Crystal; Space group; Case; Theory; Remark; Result
SmTiSi; P4/nmm, #129; -; ML-r2SCAN; 4f levels left out; estimated band gap 0.00 eV
RuP2Se4; P-1, #2; Ru-site vacancy (V_Ru), in the growth that favours it most; ML-r²SCAN with HSE06 band edges; further charges may be stable; formation energy with Fermi level in mid gap 1.40 eV
Ca4SbPO; I4mm, #107; -; ML-r²SCAN, quasi-harmonic to first order; -; mean linear thermal expansion at 300 K by r2SCAN 14.6 10⁻⁶/K
P63/mmc Hf(0001) on P-43m Cu3TaS4(110), fit 2; -; -; ML-r²SCAN+rVV10; this method failed a lab check; work of separation 2.69 J/m²
La(001)/LiF(001) (rock salt structure); -; -; ML-r²SCAN+rVV10; this method failed a lab check; work of separation 0.30 J/m²
PrHg(100) deposited on Sr2B2O5(001); -; -; ML-r²SCAN+rVV10 with HSE06 band edges; "this method failed a lab check; 4f levels left out"; electron barrier 0.77 eV
Ti4Fe3Be; Im-3m, #229; (111) slab; ML-r2SCAN; -; surface energy 2.54 J/m2
Tl2Cu2Si3NiS7; P-1, #2; -; ML-r²SCAN+rVV10; -; hole mass 2.45 m_e
Ti2Mn2RhS8; P3m1, #156; (01-12) slab; an ML model of the study of adsorption in HSE06 (starting from r²SCAN's structures); -; adsorption energy of H by HSE06 -0.38 eV
Al20.6Zr11.6Nb4O63.9 glass; -; -; ML-r²SCAN with HSE06's shift; "a learned potential made the glass; this method failed a lab check"; estimated Tauc gap 4.57 eV
MgSc2TiWO9; P21, #4; -; ML-r2SCAN; -; static dielectric constant 30.7
In(101)/BaWO4(101) (scheelite structure); -; -; ML-r²SCAN+rVV10; this method failed a lab check; work of separation 0.40 J/m²
Ba2CuNiSbP16; P3; -; ML-r²SCAN and r²SCAN+rVV10; -; static dielectric constant 15.7
NbB contact on InGaAs2(001); -; -; ML-r²SCAN with HSE06 band edges; this method failed a lab check; electron barrier -0.01 eV
Ta15.7Ti7.1Nb6.8O70.4 glass; -; -; ML-r²SCAN+rVV10; a learned potential made the glass; Young's modulus 90 GPa
Ba3PdP4; Immm, #71; -; ML-r2SCAN; -; resistivity at 300 K 94 μΩ cm
Ba3Mg2FeTe3O18; P312; -; ML-r²SCAN+U; without LO-TO splitting; highest zone-center phonon 733 cm-1
Ba2WO5; Pna21, #33; -; ML-r2SCAN; -; electronic permittivity by r2SCAN 4.09
Ag3ClS4; Pmn21; Cl and Ag on each other's sites, charge: 0; ML-r2SCAN; -; energy to exchange two nearby atoms 1.57 eV
SrCaMo2O8; I-4m2, #119; -; ML-r2SCAN; -; electron effective mass 1.18 m_e
Ge0.9Ga0.1Se1.95–GaN interface; -; -; ML-r²SCAN with hybrid band edges; "a learned potential made the glass; this method failed a lab check"; electron barrier 0.89 eV
Pr2(HPO3)3·H2O; P21/c, #14; Ca-on-Pr substitution (Ca_Pr); ML-DD-RSH-CAM; "further charges may be stable; 4f levels left out"; transition level above valence band (0/-1) 2.23 eV
tetragonal YSi2(103) deposited on Ba2PCl(0001); -; -; ML-r²SCAN+rVV10 with HSE06 band edges; this method failed a lab check; electron barrier 1.21 eV
LiY8Cu3P4O8; Aem2, #39; -; ML-r2SCAN; -; mean lattice thermal conductivity with one isotope of each element at 300 K by the Boltzmann equation in r2SCAN 3.5 W/(m K)